Estimated by a model fitted to DFT

Task: estimate the surrogate HSE06 result for Sc on Ga's site next to W on Ga's site in wurtzite GaN (P63mc) (remark: shallow levels aren't counted).
Answer: (2+/+) defect level above the top of the valence band 1.88 eV

Task: estimate the ML-HSE06 result for W on Ca's site next to interstitial Li in CaF2 (Fm-3m) (remark: shallow levels aren't counted).
Answer: (0/-) defect level above the top of the valence band 8.12 eV

Task: estimate the estimated HSE06 result for vanadium at an interstitial site next to As on the Si site in alpha-quartz SiO2 (remark: shallow levels aren't counted).
Answer: (-/2-) defect level above the top of the valence band 7.41 eV

Q: What does surrogate HSE06 give for Zn on the Zr site next to Se on the O site in monoclinic ZrO2?
A: The E_bind ((Se_O-Zn_Zr)•• from Se_O•• + Zn_Zr×, energy cost of separating the pair) is 3.14 eV.